Estimates for ideal, clean interfaces

Q: What does ML-r2SCAN+rVV10 give for Sb(0001) on B-ended NbB2(0001) (aluminium diboride structure) (remark: this method has passed no lab check, and failed one on pairs that react)?
A: The separation work is 0.9 J/m².

Task: estimate the ML-r2SCAN+rVV10 result for P4/mmm MnPd(001) on P63/mmc Zr2InN(0001).
Answer: ideal work of separation (W_sep) 3.7 J/m²

Q: What does ML-r2SCAN+rVV10 give for CoB(110) deposited on Gd₂BiO₂(103)?
A: The ideal work of separation (W_sep) is 2.1 J/m².

Task: estimate the ML-r2SCAN+rVV10 result for NbP(101) deposited on KHgF₃(110) (remark: this method failed a lab check: work of separation).
Answer: ideal work of separation (W_sep) 2.5 J/m²

Q: What does ML-r2SCAN+rVV10 give for NiSi₂(110) deposited on Ni₃C(101̄4)?
A: The ideal work of separation (W_sep) is 3.8 J/m².

Q: What does ML-r2SCAN+rVV10 give for AlInN₂(100) [wurtzite (11-20)] deposited on K₂PtS₂(011)?
A: The ideal work of separation (W_sep) is 0.6 J/m².

Task: estimate the ML-r2SCAN+rVV10 result for Fm-3m Cu(100) on P63mc CdSe(10-10) (remark: this method failed a lab check: work of separation).
Answer: ideal work of separation (W_sep) 1.2 J/m²

Task: estimate the ML-r2SCAN+rVV10 result for Fm-3m Rh(110) on Fm-3m NaI(100) (remark: this method failed a lab check: work of separation).
Answer: ideal work of separation (W_sep) 0.9 J/m²

Q: What does ML-r2SCAN+rVV10 give for YSF(0001) deposited on GaAs(111)B?
A: The ideal work of separation (W_sep) is 0.7 J/m².

Q: What does ML-r2SCAN+rVV10 give for CuPd(110) bonded to rock salt-structured CaO(110) (remark: this method failed a lab check: a work of adhesion's change between two substrates)?
A: The separation work is 1.7 J/m².

Q: What does ML-r2SCAN+rVV10 give for Pm-3m Ti3AlN(100) on Pn-3m Cu2O(110) (remark: this method failed a lab check: work of separation)?
A: The ideal work of separation (W_sep) is 3.1 J/m².

Task: estimate the ML-r2SCAN+rVV10 result for Fm-3m K2Pt(110) on P-43m Cu3VS4(100).
Answer: ideal work of separation (W_sep) 1.1 J/m²

Task: estimate the ML-r2SCAN+rVV10 result for Zr₂Ni(101) deposited on LaSe(100).
Answer: ideal work of separation (W_sep) 1.8 J/m²

Q: What does ML-r2SCAN+rVV10 give for VIr₃(111) deposited on In₆WO₁₂(0001) (remark: this method failed a lab check: work of separation)?
A: The ideal work of separation (W_sep) is 1.7 J/m².

Task: estimate the ML-r2SCAN+rVV10 result for Cu(110) deposited on CdUO₄(010) (remark: this method failed a lab check: work of separation).
Answer: ideal work of separation (W_sep) 1.3 J/m²

Q: What does ML-r2SCAN+rVV10 give for Pm-3m SrZrO3(100) on P42/mnm MnO2(100)?
A: The ideal work of separation (W_sep) is 1.4 J/m².

Q: What does ML-r2SCAN+rVV10 give for Ti₂GaN(101̄0) deposited on Pt₂Si(112)?
A: The ideal work of separation (W_sep) is 2.1 J/m².

Task: estimate the ML-r2SCAN+rVV10 result for CuAu(110) deposited on Co₂Al₉(001).
Answer: ideal work of separation (W_sep) 3.2 J/m²

Q: What does ML-r2SCAN+rVV10 give for V₈N(100) deposited on CoSi₂(110)?
A: The ideal work of separation (W_sep) is 4.9 J/m².

Task: estimate the ML-r2SCAN+rVV10 result for MgPd(100) deposited on Cu₂GeTe₃(010).
Answer: ideal work of separation (W_sep) 1.7 J/m²

Q: What does ML-r2SCAN+rVV10 give for Na₂Te(111) deposited on hexagonal BN(0001)?
A: The ideal work of separation (W_sep) is 0.2 J/m².

Task: estimate the ML-r2SCAN+rVV10 result for Cmcm VB(001) on Fm-3m AgCl(100) (remark: this method failed a lab check: work of separation).
Answer: ideal work of separation (W_sep) 1.9 J/m²

Q: What does ML-r2SCAN+rVV10 give for AlN(112̄0) deposited on GaPO₄(101̄0)?
A: The ideal work of separation (W_sep) is 1.4 J/m².

Q: What does ML-r2SCAN+rVV10 give for ScSi(111) deposited on MgS(100) (remark: this method failed a lab check: work of separation)?
A: The ideal work of separation (W_sep) is 0.5 J/m².

Task: estimate the ML-r2SCAN+rVV10 result for Ta(110) bonded to fluorite-structured BaF₂(110) (remark: this method failed a lab check: a work of adhesion's change between two substrates).
Answer: separation work 0.7 J/m²

Task: estimate the ML-r2SCAN+rVV10 result for Im-3m Ta(111) on F-43m InP(111)A (remark: this method failed a lab check: work of separation).
Answer: ideal work of separation (W_sep) 3.3 J/m²

Task: estimate the ML-r2SCAN+rVV10 result for Mo₂GaC(0001) deposited on KErTe₂(101̄4) (remark: this method failed a lab check: work of separation).
Answer: ideal work of separation (W_sep) 1.8 J/m²

Task: estimate the ML-r2SCAN+rVV10 result for I4/mmm In(110) on Cmcm SrSn(111).
Answer: ideal work of separation (W_sep) 1 J/m²

Q: What does ML-r2SCAN+rVV10 give for hexagonal C(0001) deposited on CaUO₄(011̄2) (remark: this method failed a lab check: work of separation)?
A: The ideal work of separation (W_sep) is 0.2 J/m².

Task: estimate the ML-r2SCAN+rVV10 result for Pd₂B(101) deposited on YGe(001).
Answer: ideal work of separation (W_sep) 2.5 J/m²

Q: What does ML-r2SCAN+rVV10 give for PtSi(011) deposited on ScAl₃N₄(010) [wurtzite (11-20)] (remark: this method failed a lab check: work of separation)?
A: The ideal work of separation (W_sep) is 2.3 J/m².

Task: estimate the ML-r2SCAN+rVV10 result for PdGa(100) deposited on ScPt₃(100).
Answer: ideal work of separation (W_sep) 3.3 J/m²